Values estimated by a neural network (not first-principles results).

We ran an ML model of a dielectric-dependent hybrid + spin-orbit coupling on the β-Ga₂O₃/β-Al₁.₂₅In₀.₅Ga₀.₂₅O₃ heterojunction grown on β-In₀.₂₅Ga₁.₇₅O₃(001) (remark: this method failed a lab check) and found that its valence band step from β-Al₁.₂₅In₀.₅Ga₀.₂₅O₃ to β-Ga₂O₃ is 0.20 eV.

We ran an ML model of a dielectric-dependent hybrid + spin-orbit coupling on the β-(Al₀.₆₂₅Ga₀.₃₇₅)₂O₃/β-(Al₀.₇₅In₀.₂₅)₂O₃ heterojunction grown on β-Al₀.₂₅In₀.₅Ga₁.₂₅O₃(010) (remark: this method failed a lab check) and found that its valence band step from β-Al₁.₅In₀.₅O₃ to β-Al₁.₂₅Ga₀.₇₅O₃ is 0.20 eV.

When the SrSn₀.₅Ti₀.₅O₃/La₀.₅Bi₀.₅ScO₃ heterojunction grown on GdScO₃(001) is calculated with an ML model of a dielectric-dependent hybrid + spin-orbit coupling (remark: this method failed a lab check), the valence band step from La₀.₅Bi₀.₅ScO₃ to SrSn₀.₅Ti₀.₅O₃ is -1.15 eV.

We ran an ML model of a dielectric-dependent hybrid + spin-orbit coupling on the SrSn₀.₂₅Ti₀.₇₅O₃/SrSnO₃ heterojunction grown on KNbO₃(001) (remark: this method failed a lab check) and found that its valence band step from SrSnO₃ to SrSn₀.₂₅Ti₀.₇₅O₃ is 0.74 eV.